Neither calculated nor measured, every value below is a machine-learned model's estimate of what the named method would find. Some random noise has been added.

Note that the ML-estimated r2SCAN segregation energy (final minus initial energy as the dopant leaves the semiconductor interior for the best interface site) for the Zr3Si2/Ge(111) heterointerface hosting an extra B atom between lattice sites (remark: an idealized interface) is about -3.43 eV.
We report the ML-estimated r2SCAN segregation energy (dopant energy at the best interface site minus that inside the semiconductor) for the Ti interstitial at the SiGe(001) face beneath a layer of VRh3 (remark: an idealized interface) as -2.81 eV.
Within the ML-estimated r2SCAN approximation, the segregation energy (negative when the best interface site is more stable than a site inside the semiconductor) for N substituting for Si at the boundary between SiGe(001) and a film of Ti3Sb (remark: an idealized interface) takes the value -3.9 eV.
In the ML-estimated r2SCAN description of the CuAl2/Ge(110) heterointerface hosting the Be-on-Ge substitution (remark: an idealized interface), the bulk-to-interface transfer energy (dopant energy at the best interface site minus that in the semiconductor) is about -0.3 eV.
Estimated minimum segregation energy (interface minus semiconductor interior, at the most favourable site) for one Mn atom in an interstitial position at the interface of ErSi (CrB type) on Ge(001) (remark: an idealized interface) (ML-estimated r2SCAN): -2.7 eV.
With exchange and correlation described by ML-estimated r2SCAN, the interfacial dopant segregation energy for the In_Si substitutional defect at the buried interface of TiNi2Ga-covered Si(111) (remark: an idealized interface) is -1.4 eV.
The ML-estimated r2SCAN functional places the dopant segregation energy (positive if the dopant prefers the semiconductor interior to every interface site) for an interstitial Li atom at the interface between NbSi2 and Ge(110) (remark: an idealized interface) at -0.79 eV.
Property: interface segregation energy (referenced to the dopant inside the semiconductor, negative if the best interface site attracts it); system: Al occupying one Si site at the interface between TiGe2 (C54) and Si(111) (remark: an idealized interface); ML-estimated r2SCAN value: -0.67 eV.
Modelling one In atom in place of a host Si atom at the interface of YB2 (relaxed from COD 1510853) on Si(111) (remark: an idealized interface) with ML-estimated r2SCAN, one finds that the interface segregation energy (lowest-energy interface site minus semiconductor bulk site) is -0.7 eV.
In the case of a single Zn atom replacing Si at the plane of contact between LaH2 (relaxed from COD 1538926) and Si(111) (remark: an idealized interface), the bulk-to-interface transfer energy (dopant energy at the best interface site minus that in the semiconductor) from ML-estimated r2SCAN is about -0.8 eV.
System: the Fe interstitial sitting between the Cr3Si film and the Si(110) surface (remark: an idealized interface); functional: ML-estimated r2SCAN; interfacial segregation energy: about -2.2 eV.
The ML-estimated r2SCAN result for the segregation energy (negative when the best interface site is more stable than a site inside the semiconductor) of an interstitial S atom sitting between the Pd2Ge (Fe2P type) film and the Si(111) surface (remark: an idealized interface) is -0.7 eV.
The short answer is that the ML-estimated r2SCAN bulk-to-interface transfer energy (dopant energy at the best interface site minus that in the semiconductor) for an interface between Pt2Ge and Si(001) containing an interstitial Ta atom (remark: an idealized interface) is -3.3 eV.
Density functional theory with ML-estimated r2SCAN puts the dopant segregation energy for a single Na interstitial at the boundary between Si(111) and a film of Er (remark: an idealized interface) at -1.19 eV.
Result for one C atom in an interstitial position placed at the VPd3 (relaxed from COD 2311010)-on-SiGe(001) interface (remark: an idealized interface), ML-estimated r2SCAN level, bulk-to-interface segregation energy: about -1.8 eV.
Result for Zr2Ag on Si(001) with a single Be atom replacing Si at the interface (remark: an idealized interface), ML-estimated r2SCAN level, segregation energy per atom (most stable interface position minus a position inside the semiconductor): about -2.2 eV.
Estimated dopant segregation energy for the Y2C (relaxed from COD 1531888)/Si(001) heterointerface hosting N at an interstitial site (remark: an idealized interface) (ML-estimated r2SCAN): -3.5 eV.
For interstitial O at the interface between ZrGe and Ge(110) (remark: an idealized interface), the segregation energy (dopant energy at the best interface site minus that inside the semiconductor) at the ML-estimated r2SCAN level of theory is about -1.9 eV.
